Surrogate-model predictions

P63/mmc CuS(0001) on R-3m Bi2Te2Se(0001); estimated r2SCAN+rVV10 (remark: this method failed a lab check: work of separation); ideal work of separation: 0.61 J/m2
MoSi2(001) [I4/mmm]/Nb2Se(001) [C2/m]; estimated r2SCAN+rVV10; ideal work of separation: 1.76 J/m2
FePd(101) [P4/mmm]/PtSi(100) [Pnma]; estimated r2SCAN+rVV10; ideal work of separation: 3.2 J/m2
Fd-3m YPt2(100) on Cmcm TiSi2(010); estimated r2SCAN+rVV10; ideal work of separation: 3.32 J/m2
Zn(0001) [P63/mmc]/Zr5Te4(100) [I4/m]; estimated r2SCAN+rVV10; ideal work of separation: 0.64 J/m2
V3Si(100) [Pm-3n]/SmRh(100) [Pm-3m]; estimated r2SCAN+rVV10; ideal work of separation: 4.4 J/m2
HfMo2(100) [Fd-3m]/CuAu3(100) [Pm-3m]; estimated r2SCAN+rVV10; ideal work of separation: 4.24 J/m2
InGaAs2(001) [P-4m2] [zincblende (100)]/NaBr(100) [Fm-3m]; estimated r2SCAN+rVV10; ideal work of separation: 0.45 J/m2
P212121 ZnO2H2(001) on P42/mcm AgTaF6(001); estimated r2SCAN+rVV10; ideal work of separation: 0.7 J/m2
PtTe(0001) [R-3m]/Ti2AlN(10-10) [P63/mmc]; estimated r2SCAN+rVV10; ideal work of separation: 1.09 J/m2
WSi2(001) [I4/mmm]/W2C(010) [Pbcn]; estimated r2SCAN+rVV10; ideal work of separation: 4.58 J/m2
ThNi2(0001) [P6/mmm]/BeSe(110) [F-43m]; estimated r2SCAN+rVV10 (remark: this method failed a lab check: work of separation); ideal work of separation: 1.86 J/m2